Throughout this document, values are a machine-learned model's estimates of what the named functional would produce, not calculations or measurements. Some random noise has been added.

According to surrogate HSE06, the association energy (energy released on pairing) for neutral pair from neutral constituents for a H–Hf defect pair (H_O–Hf_i) in wurtzite beryllia equals 2.13 eV.
The entry for a La dopant on a Sn site adjacent to a Sn vacancy in rutile SnO2 records the surrogate HSE06 E_b (neutral defects, isolated defects minus complex) as -0.08 eV.
The short answer is that the surrogate HSE06 binding energy (positive if they attract) (between neutral defects) for Sb on Sn's site next to Si on O's site in alpha-SnO (P4/nmm) is 0.9 eV.
The surrogate HSE06 number for the binding energy (positive if they attract) (between neutral defects) of the Au-C pair (AuMg–CMg) in MgO (#225) is about 4.7 eV.
With the surrogate HSE06 functional, the neutral-pair binding energy (positive when the pair is more stable than its separate neutral parts) for substitutional carbon on the Mo site in the first coordination shell of a single zirconium atom replacing Te in ML MoTe2 works out to 2.8 eV.
For a substitutional H impurity at the As site complexed with a Sc interstitial defect in gallium arsenide, we find the surrogate HSE06 binding energy (positive if they attract) (between neutral defects) to be about 1.79 eV.
For a system consisting of a defect pair of F in an interstitial position and Ta in an interstitial position in hexagonal lanthanum(III) oxide (P-3m1, trigonal), the surrogate HSE06 binding energy (positive if they attract) (between neutral defects) is about 3.73 eV.
System: a defect pair of vanadium replacing Ti and an O vacancy in rutile (titania); functional: surrogate HSE06; binding energy of the complex (neutral pair from neutral constituents, isolated defects minus complex): -0.40 eV.
We consider Cd on Al's site next to Cl on O's site in theta-Al2O3 (C2/m), for which the surrogate HSE06 pair binding energy (> 0 is attractive) for neutral defects is 5.5 eV.
Turning to a substitutional N impurity at the O site adjacent to a B interstitial in cubic Sc2O3, the surrogate HSE06 binding energy Eb for neutral defects (positive if bound) amounts to 4.9 eV.
Next is Mg on Ge's site next to W on Ge's site in rutile GeO2 (P42/mnm), where surrogate HSE06 puts the E_bind (neutral defects, positive means attraction) at about 3.0 eV.
In surrogate HSE06, the binding energy (neutral pair relative to its separate neutral parts, positive if bound) associated with a defect pair in ML WSe2 with iron on the W sublattice next to substitutional barium on the W site is about 0.92 eV.
Question: For C on N's site next to Zn on B's site in BN (F-43m), what is the binding energy E_b (energy released on pairing) for neutral pair from neutral constituents in surrogate HSE06? Answer: 0.9 eV.
